Estimated by a model fitted to DFT

| Compound | Space group | System | Theory | Binding energy (positive if they attract) (Mn_i(+3) + O_i(0) → Mn_i–O_i(+3)) [eV] |
|---|---|---|---|---|
| monoclinic HfO2 | P21/c | nearest-neighbor pair of interstitial O and an extra, interstitial Mn atom | ML-predicted HSE06 | 0.99 |